Surrogate-model predictions for materials that may not exist (not simulated directly)

Task: estimate the ML-HSE06+D3 result for Ca2MgUS6 (P21/c).
Answer: predicted bandgap energy 2.1 eV

Task: estimate the ML-HSE06 hybrid DFT result for Rb₂BaPa₂S₇ (I4/mmm).
Answer: predicted bandgap energy 2.3 eV

Q: What does ML-HSE06 hybrid DFT give for RbCaLuH₆ (Immm)?
A: The predicted bandgap energy is 3.5 eV.

Q: What does ML-HSE06 hybrid DFT give for AuGaNb₄S₈ (F4̄3m)?
A: The predicted bandgap energy is 0.1 eV.

Q: What does ML-HSE06 hybrid DFT give for LuIn3GaC3N (Ama2)?
A: The predicted bandgap energy is 0.2 eV.

Task: estimate the ML-HSE06 hybrid DFT result for Ba₂Pd₅Pt₅ (Pmmm).
Answer: predicted bandgap energy 0.0 eV

Q: What does ML-HSE06 hybrid DFT give for Ac₅BO₈(NO₃)₂ (P1̄)?
A: The predicted bandgap energy is 3.6 eV.

Q: What does an ML model of an optimally tuned hybrid with spin-orbit coupling give for AgBO₂ (Cc)?
A: The predicted bandgap energy is 4.0 eV.